All values below are estimates from a machine-learned model of what the named method would give, not calculations or measurements. Some random noise has been added.

The predicted relaxed work of adhesion for Rh(001) on δ-MoN-type MoN(10-11) with O at 10.5 atoms per nm² where the two meet (remark: not checked against measurements), using ML-r2SCAN, is 1.6 J/m2.
Our ML-HSE06 estimate of the neutral-state binding energy for an interstitial Na atom and a single Ti atom replacing Si in adjacent positions in the Si (Fd-3m) lattice is 1.0 eV.
Checked the ML-HSE06 defect binding energy (pair and separate parts all uncharged, positive means bound) for a defect pair in LaAlO3 with Zr substituting for La next to substitutional Zn on the La site and got 3.7 eV.
When Ba at a site normally held by Si in the first coordination shell of substitutional Hf on the Ge site in SiGe (F-43m) is treated with ML-HSE06, the binding energy (drop in energy from two distant neutral defects to one neutral pair) is about 2.6 eV.
The entry for one Cu atom in an interstitial position at the boundary between Si(001) and a film of ScZn (remark: an idealized interface) records the ML-r2SCAN segregation energy per atom (most stable interface position minus a position inside the semiconductor) as about -1.69 eV.
For RuAl(110) on WC-ended W2C(110) (ζ-Fe2N structure) with 1.1e15 F atoms per square centimetre between them (remark: not checked against measurements), we find the ML-r2SCAN relaxed separation work to be about 0.59 J/m2.
With exchange and correlation described by ML-HSE06, the binding energy (drop in energy from two distant neutral defects to one neutral pair) for the nearest-neighbour pair of substitutional Y on the Al site and a single Si atom replacing O in α-Al2O3 is 0.24 eV.
For reference, the ML-HSE06 trapping energy (energy released when the neutral cluster binds one more neutral interstitial) for a vacancy decorated with one Te on adjacent substitutional sites in silicon with an extra Ta atom between lattice sites attached is about 3.2 eV.
The minimum segregation energy (interface minus semiconductor interior, at the most favourable site) obtained with ML-r2SCAN for the Mo3Si/Si(111) interface with Te substituting for Si (remark: an idealized interface) is -0.99 eV.
For Bi on the Si sublattice in the interfacial region of Ir2Si/Si(110) (remark: an idealized interface), ML-r2SCAN gives the best-site segregation energy as -0.90 eV.
The interfacial segregation energy (energy at the preferred interface site, taking the semiconductor interior as zero) for the IrSi/SiGe(001) heterointerface hosting substitutional C (remark: an idealized interface), according to ML-r2SCAN, is 0.2 eV.
Using ML-HSE06, we find that the pair binding strength (energy by which the neutral pair lies below its separate neutral constituents) for the Be_Si substitutional defect and an empty Si lattice site side by side in zircon, ZrSiO4 is 0.2 eV.
Within ML-r2SCAN+rVV10, the relaxed work of separation for the Tl(0001)/W2C(111) (ζ-Fe2N structure) boundary decorated with H at 11.5 atoms per nm² (remark: this method has passed no lab check, and failed one on pairs that react) comes to 0.9 J/m².
